{"formula": "B in Ni at 800 K", "xc": "ML-r2SCAN", "free energy change per solute atom on segregation from the bulk to grain boundaries [eV]": -1.59}